## Nb3PI6Br in P3m1
ML-r2SCAN+rVV10 results
hole mass: 6.0 m_e

## A15 W, Bi at infinite dilution
ML-r²SCAN results
heat of solution from its element: 3.85 eV